Surrogate-model predictions

film of hexagonal MoTe2 (0001) on orthorhombic FeSe2 (010) / surrogate r2SCAN+rVV10 / work of separation 0.34 J/m²
Os (0001)/SnO2-terminated cubic perovskite-structured BaSnO3 (001) interface / surrogate r2SCAN+rVV10 (remark: this method failed a lab check: a work of adhesion's change between two substrates) / work of separation 2.29 J/m²
film of cubic MgAg (111) on hexagonal PbI2 (0001) / surrogate r2SCAN+rVV10 (remark: this method failed a lab check: work of separation) / work of separation 0.33 J/m²
film of orthorhombic Ca2SnO4 (101) on orthorhombic Ca3AsN (100) / surrogate r2SCAN+rVV10 / work of separation 1.47 J/m²
film of tetragonal In (101) on orthorhombic SrGa2Te4 (110) / surrogate r2SCAN+rVV10 (remark: this method failed a lab check: work of separation) / work of separation 0.8 J/m²
film of cubic LaMg (100) on tetragonal NbGa3 (001) / surrogate r2SCAN+rVV10 / work of separation 2.74 J/m²
P6/mmm CoSn(10-10) on R-3m KYS2(0001) / surrogate r2SCAN+rVV10 (remark: this method failed a lab check: work of separation) / work of separation 0.29 J/m²
film of tetragonal TiAl (101) on rhombohedral ZnPdF6 (01-12) / surrogate r2SCAN+rVV10 (remark: this method failed a lab check: work of separation) / work of separation 5.93 J/m²
film of tetragonal MnIr (110) on monoclinic LaNbO4 (22-1) / surrogate r2SCAN+rVV10 (remark: this method failed a lab check: work of separation) / work of separation 1.56 J/m²
film of tetragonal CoPt (100) on orthorhombic Sc2S3 (001) / surrogate r2SCAN+rVV10 (remark: this method failed a lab check: work of separation) / work of separation 1.86 J/m²
I4/mmm In(110) on Pnma LaBO3(101) / surrogate r2SCAN+rVV10 (remark: this method failed a lab check: work of separation) / work of separation 0.46 J/m²
film of tetragonal TiAlN2 (001) [rock salt (100)] on cubic Sc3InN (100) / surrogate r2SCAN+rVV10 / work of separation 2.27 J/m²
film of hexagonal Ru2B3 (10-12) on hexagonal YbSi2 (11-20) / surrogate r2SCAN+rVV10 / work of separation 3.03 J/m²
Cmcm ZrSi(010) on Pm-3n V3Si(100) / surrogate r2SCAN+rVV10 / work of separation 3.42 J/m²
film of trigonal SrZn2P2 (0001) on tetragonal HfO2 (100) / surrogate r2SCAN+rVV10 / work of separation 1.26 J/m²
film of hexagonal MoTe2 (0001) on cubic Rb2PtCl6 (111) / surrogate r2SCAN+rVV10 / work of separation 0.3 J/m²